ScMgIn₂ (No. 123)
functional: ML-r²SCAN
elastic modulus c11: 121 GPa